Estimated by a model fitted to DFT

anatase TiO<sub>2</sub>, Sn<sub>Ti</sub>-Sr<sub>Ti</sub>
functional: ML-DFT-HSE06
binding energy (positive if they attract) (Fermi level at mid-gap): -0.03 eV

rhombohedral LaAlO3 (space group R-3c), Ga on La's site next to Y on La's site
functional: estimated DFT-HSE06
binding energy (positive if they attract) (Ga_La(+1) + Y_La(0) → Ga_La–Y_La(+1)): 0.07 eV